At the ML-r2SCAN level, Mg<sub>5</sub>Rh<sub>6</sub>Sb [#71] shows a reflectivity at 633 nm of 56.8 %.